Machine-learning estimates for materials that may not exist (not first-principles results).

[ML-r2SCAN] SrLa3Ga2 (space group Pmc21), (011) surface: surface energy γ = 0.78 J/m2
[ML-r2SCAN] trigonal TbInF4 (space group P3m1, no. 156), T = 300 K: lattice thermal conductivity κ_pure of isotopically pure material = 1.23 W/m·K